Estimated by a model fitted to DFT

OsP2 (010) (Pnnm)/Al6Ge5 (10-11) (R-3c) / estimated r2SCAN+rVV10 / interfacial work of separation 1.89 J/m^2